Estimates only: a machine-learned model predicted what each named method would give, and no value below is a calculation or measurement. Some random noise has been added.

For Cu (111) on ilmenite-type ZnTiO3 (0001) with zirconium at a coverage of 1/4 ML where the two meet (remark: not checked against measurements), the work of separation at the estimated r2SCAN meta-GGA level of theory is 2.69 J m-2.
Estimated HSE06 hybrid DFT predicts the pairing energy (neutral defects, positive = bound) for a tungsten interstitial defect next to substitutional phosphorus in α-germanium to be 0.5 eV.
Based on estimated HSE06 hybrid DFT, the binding energy (positive if they attract) (between neutral defects) for a complex of substitutional ruthenium and substitutional tungsten (Ru(Si)–W(Si)) in diamond cubic elemental silicon (Fd-3m, No. 227) is estimated at 1.3 eV.
Estimated r2SCAN meta-GGA separation energy per unit area (after relaxation, impurity kept on the side that minimizes the energy) for the Os (0001)/fluorite-type CaF2 (111) interface after the addition of chlorine at 1/2 monolayer coverage (remark: not checked against measurements): about 0.2 J m-2.
The entry for the Be (0001)-on-rock salt-type KBr (110) interface carrying an amount of sulfur equivalent to 0.17 ML (remark: this method failed a lab check: a work of adhesion's change between two substrates) records the estimated r2SCAN+rVV10 relaxed separation work as 0.2 J m-2.
Result for Hf on Ge's site next to Ni on Ge's site in zinc-blende SiGe (F-43m, an ordered alloy), estimated HSE06 hybrid DFT level, E_bind (positive means attraction) for neutral pair from neutral constituents: 1.0 eV.
With the estimated HSE06 hybrid DFT functional, the complex binding energy (positive means attraction) for neutral pair from neutral constituents for a Ru_i-Ta_i pair in germanium works out to about 1.6 eV.
If you need the minimum segregation energy (interface minus semiconductor interior, at the most favourable site) for tin on a host lattice site at the interface that SiGe (110) forms with GdSi (remark: an idealized interface), estimated r2SCAN meta-GGA gives 0.3 eV.
Q: What is the estimated r2SCAN meta-GGA dopant segregation energy for one nickel atom in an interstitial position at the buried interface of V5Si3-covered SiGe (001) (remark: an idealized interface)? A: about -1.96 eV.
For interstitial Na next to interstitial Ta in α-Al2O3 (R-3c), estimated HSE06 hybrid DFT gives the binding energy (positive if they attract) (between neutral defects) as about -0.15 eV.
If you need the interfacial work of separation (both surfaces relaxed, impurity retained by the one that binds it more strongly) for Ta (110)/rhombohedral trifluoride-type AlF3 (10-10) with 1.3e15 phosphorus atoms per square centimetre between film and substrate (remark: not checked against measurements), estimated r2SCAN meta-GGA gives 0.02 J m-2.
Here the film-substrate work of separation (including relaxation, with the impurity remaining on the surface where it is more stable) for the Li (110)/Nb-terminated aluminium diboride-type NbB2 (0001) boundary decorated with sulfur impurities at 3.6e14 cm⁻² (remark: this method has passed no lab check, and failed one on pairs that react) is given by estimated r2SCAN+rVV10 as 2.3 J m-2.
The estimated r2SCAN meta-GGA best-site segregation energy for tellurium occupying one Si site at the interface between CoSi2 and Si (111) (remark: an idealized interface) is about -1.73 eV.
